Predictions of a model fitted to DFT for materials that may not exist (not calculations)

BaSe3O9 (space group Cc) was studied in ML-r2SCAN+U, where its universal anisotropy index A^U equals 1.06.
Ti8AuGe2Sb4 (space group #121) was studied in ML-DFT (r2SCAN), where its universal anisotropy index A^U equals 0.186.
Within ML-DFT (r2SCAN), SrLa5Sc7Ag3Sn (space group R-3m) is found to have a universal anisotropy index A^U of 0.45.
Within ML-DFT (r2SCAN), Zr2Pd3Zn2 (space group #12) is found to have a universal anisotropy index A^U of 1.25.
CuC4ONH7P (space group C2/m) was studied in ML-r2SCAN+rVV10, where its universal anisotropy index A^U equals 4.3.
Within ML-DFT (r2SCAN), Sc4LiAu3 (space group #47) is found to have a universal anisotropy index A^U of 0.68.
Within ML-DFT (r2SCAN), MgCoSn (space group Pnma) is found to have a universal anisotropy index A^U of 0.33.
CoGe7 (space group #123) was studied in ML-DFT (r2SCAN), where its universal anisotropy index A^U equals 0.49.